Estimated by a model fitted to DFT

NiSb2(010) on an Ag2BaGeS4(110) substrate | ML-predicted r2SCAN+rVV10 (remark: this method failed a lab check: work of separation) | ideal work of separation (W_sep): 0.83 J m-2
I4/mmm La2BiO2(101) on P6/mmm NdGa2(0001) | ML-predicted r2SCAN+rVV10 | ideal work of separation (W_sep): 1.93 J m-2
Ta2N(0001) on a SrGeTeO6(11-20) substrate | ML-predicted r2SCAN+rVV10 (remark: this method failed a lab check: work of separation) | ideal work of separation (W_sep): 5.19 J m-2
GaAs(100) on a Pb2OClF(010) substrate | ML-predicted r2SCAN+rVV10 | ideal work of separation (W_sep): 1.14 J m-2
Mg3Nb6O11(0001) on a Cu2O(111) substrate | ML-predicted r2SCAN+rVV10 | ideal work of separation (W_sep): 1.58 J m-2
ZrN(100) on a BaTe3(100) substrate | ML-predicted r2SCAN+rVV10 (remark: this method failed a lab check: work of separation) | ideal work of separation (W_sep): 1.25 J m-2
Ta(110) coating on Co2Si-structured Ni2Si(210) | ML-predicted r2SCAN+rVV10 (remark: this method has passed no lab check, and failed one on pairs that react) | separation work: 4.76 J m-2
I4/mmm WSi2(110) on Fd-3m YIr2(111) | ML-predicted r2SCAN+rVV10 | ideal work of separation (W_sep): 3.93 J m-2
P63/mmc NiAs(10-10) on I4/m Nb5Te4(110) | ML-predicted r2SCAN+rVV10 | ideal work of separation (W_sep): 0.89 J m-2
LaPt2(110) on a GdScO3(001) substrate | ML-predicted r2SCAN+rVV10 (remark: this method failed a lab check: work of separation) | ideal work of separation (W_sep): 1.92 J m-2
Sr2Nb5O9(001) on a Cs2O(10-14) substrate | ML-predicted r2SCAN+rVV10 (remark: this method failed a lab check: work of separation) | ideal work of separation (W_sep): 1.83 J m-2
Fm-3m LaTe(100) on 4H SiC(11-20) | ML-predicted r2SCAN+rVV10 (remark: this method failed a lab check: work of separation) | ideal work of separation (W_sep): 1.75 J m-2